Properties predicted by machine learning (not simulated directly).

With ML-RPBE, we obtain for PdBi$_3$ (0001) in #164 a RPBE-calculated adsorption energy E$_{ads}$ for OH of 0.62 eV.